ML-r2SCAN+rVV10 predicts that I4/mmm KrF2(112) on Fm-3m PbSe(110) (remark: this method failed a lab check) has a work of separation of 1.57 J/m².
ML-r2SCAN+rVV10 gives Sr₃Sn₂O₇(100) covered by TaN(101̄0) (P6̄m2) (remark: this method failed a lab check) a work of separation of 0.95 J/m².